Machine-learning estimates, not calculations

α-Al2O3 (R-3c), O vacancy with Ba on the Al sublattice as its nearest neighbour by surrogate HSE06 (remark: shallow levels aren't counted) => thermodynamic charge transition level (+2/+1) from the valence band 0.68 eV
monoclinic HfO2, nearest-neighbor pair of a vacant Hf site and an I atom occupying an O site by ML-estimated HSE06 (remark: shallow levels aren't counted) => +5/+3 ionization level above the VBM 0.57 eV
β-Ga2O3, Al on Ga's site next to interstitial Fe by ML-estimated HSE06 (remark: shallow levels aren't counted) => transition level above valence band (+1/0) 3.74 eV
Hf0.5Zr0.5O2 in hafnia's polar orthorhombic form, with Hf and Zr in alternate (001) planes, substitutional In on the Hf site and Li substituting for Hf side by side by ML-HSE06 (remark: shallow levels aren't counted) => E(-1/-2) − E_VBM 1.43 eV